Neural-network predictions for known or invented materials.

Yb2IrH6 (Fm-3m), (111) surface by ML-r²SCAN+rVV10 => ionization potential 2.3 eV
Ru3Ir on amorphous HfO2 by ML-r²SCAN (remark: a learned potential made the glass) => unrelaxed work of separation 2.1 J/m²
LiF(110) covered by Zr(0001) by ML-r²SCAN+rVV10 (remark: this method failed a lab check) => work of separation 0.9 J/m²
InGaAs (In fraction 0.4375)/InGaAs (In fraction 0.25) heterojunction, strained to GaAs (001) by ML-HSE06 with spin–orbit coupling (remark: this method failed a lab check) => electron barrier from the first layer into the second 0.1 eV
KTaO₃/LaBiO₃ heterojunction, strained to BaSn₀.₅Ti₀.₅O₃ (001) by an ML model of a dielectric-dependent hybrid with spin–orbit coupling (remark: this method failed a lab check) => electron barrier from the first layer into the second 0.7 eV
YNbGe₂ (R3̄m) by ML-r²SCAN => energy of formation -0.6 eV per atom
amorphous As36Sb8Si15Se41 by ML-HSE (remark: a learned potential made the glass) => estimated gap without tail states 2.1 eV
Ca₂Rh₄FeGa₃ (P4̄m2) by ML-r²SCAN => bulk modulus 119 GPa
LuTeBr (Pmmn), (111)-oriented surface by ML-r²SCAN+rVV10 => ionization potential 5.7 eV
La3CuSiSe7 (P63), Br on Se's site by ML-DD-RSH-CAM (remark: further charges may be stable) => transition level above valence band (+1/0) 2.5 eV
AlPbO₃ (Pca2₁) by ML-r²SCAN+U => hole mass 2.5 m_e
non-crystalline La₀.₃₇Al₀.₂₉Si₀.₁₈Ti₀.₁₆Ox by ML-r²SCAN (remark: a learned potential made the glass) => formation energy -3.4 eV/atom
HfOF2 (Pca21), O on F's site by ML-HSE (remark: further charges may be stable) => transition level above valence band (0/-1) 1.9 eV
C8H7ClO3 (P21), (10-1) surface, from the bulk band edges by ML-HSE => ionization potential 6.4 eV
Ni2Te7Pd2 (P2/c) by ML-r²SCAN => resistivity at 300 K 42 μΩ cm
SrSi on Ge(001) by ML-r²SCAN => interface energy -0.1 J/m²
Cs₃Na₆Li₃Mg₂Br₁₆ (Pnn2) by ML-r²SCAN+rVV10 => mean electron mass 0.4 electron masses
Zn₂SrGa₂Sn₆I₁₄Br₂Cl₈ (P1̄) by ML-HSE06+D3 => estimated band gap 3.2 eV
film of cubic LaPd₃(110) on cubic La₂Hf₂O₇(110) by ML-r²SCAN+rVV10 (remark: this method failed a lab check) => work of separation 1.2 J/m²
non-crystalline Sn₀.₆₈In₀.₂₂Si₀.₁Ox by ML-r²SCAN+rVV10 (remark: a learned potential made the glass) => formation energy -1.9 eV/atom
Sn₂Se₃Te (Pmn2₁) by ML-r²SCAN+rVV10 => hole mass 0.6 m_e
Hf₂RhIrAs₂ (Pm), Ge_{As} by ML-HSE (remark: further charges may be stable) => transition level above valence band (0/-1) 0.0 eV
Rb₂LiPaP₄S₁₀ (P2/m) by ML-r²SCAN+rVV10 => estimated band gap 1.5 eV
KRa₂IO₆ (P1), (101̄)-oriented surface by ML-r²SCAN => ionization potential 4.0 eV
non-crystalline Ga–Si–Se (21 at.% Ga, 15 at.% Si and 64 at.% Se) by ML-HSE (remark: a learned potential made the glass) => estimated gap without tail states 2.6 eV
non-crystalline B₀.₄₄Sr₀.₃₅Si₀.₂₁Ox by ML-r²SCAN (remark: a learned potential made the glass) => static dielectric constant 8
La₂AlGeO₆ (P3m1) by ML-r²SCAN+rVV10 => shear modulus 77 GPa
non-crystalline Si-Sc-Al-O-N (cation ratio Si:Sc:Al = 63:24:13, N/(N+O) = 0.25) by ML-r²SCAN (remark: a learned potential made the glass) => formation energy -2.6 eV/atom
ReMnGe2 (P21), neutral Ge vacancy, Ge-rich by ML-r²SCAN => defect formation energy 1.1 eV
MoSi₂N₄ monolayer/Tl(0001) interface by ML-r²SCAN+rVV10 with HSE06 band edges (remark: this method failed a lab check) => electron barrier 0.0 eV
YB₂ (yttrium diboride) (P6/mmm), (101̄0)-oriented surface by ML-r²SCAN => surface energy 2.4 J/m²
amorphous Si92Al8 oxynitride with 17% N by ML-r²SCAN (remark: a learned potential made the glass) => estimated gap with tail states 4.2 eV